Zr2Ti6SiN12 (space group P-1)
functional: ML-DFT-r2SCAN
total (electronic + ionic) dielectric constant: 88

MnThS$_3$ (space group Pnma)
functional: ML-r2SCAN and HSE06
total (electronic + ionic) dielectric constant: 25

Ca$_2$Co$_3$O$_8$ (space group P$\bar{1}$)
functional: ML-r2SCAN+U and HSE06
total (electronic + ionic) dielectric constant: 11

BaSi(PO4)2 (space group C2/m)
functional: ML-DFT-r2SCAN
total (electronic + ionic) dielectric constant: 8

BaSi2Se5 (space group Pccn)
functional: ML-r2SCAN and r2SCAN+rVV10
total (electronic + ionic) dielectric constant: 10

Cs$_5$CuTe$_2$ (space group R$\bar{3}$m)
functional: ML-r2SCAN and r2SCAN+rVV10
total (electronic + ionic) dielectric constant: 9

CsGdCdSe3 (space group Cmcm)
functional: ML-DFT-r2SCAN
total (electronic + ionic) dielectric constant: 11

Zn2FeF6 (space group P42/mnm)
functional: ML-r2SCAN+U and HSE06
total (electronic + ionic) dielectric constant: 7

NaSiO$_3$ (space group P2$_1$3)
functional: ML-r2SCAN0
total (electronic + ionic) dielectric constant: 5.3

CsLaO$_2$ (space group R$\bar{3}$m)
functional: ML-DFT-r2SCAN
total (electronic + ionic) dielectric constant: 24

NaBi$_2$VO$_6$ (space group Cc)
functional: ML-DFT-r2SCAN
total (electronic + ionic) dielectric constant: 25

Cu2Ga2Se3Te (space group C2)
functional: ML-DFT-r2SCAN
total (electronic + ionic) dielectric constant: 12

CaCeCu2O4 (space group C2/m)
functional: ML-r2SCAN+U and HSE06
total (electronic + ionic) dielectric constant: 12

Cr$_2$(PO$_4$)F (space group P2$_1$/c)
functional: ML-r2SCAN+U and HSE06
total (electronic + ionic) dielectric constant: 8

Rb$_2$MnFeH$_6$ (space group P$\bar{3}$m1)
functional: ML-DFT-r2SCAN
total (electronic + ionic) dielectric constant: 8

InAl$_2$As$_3$ (space group P3m1)
functional: ML-DFT-r2SCAN
total (electronic + ionic) dielectric constant: 11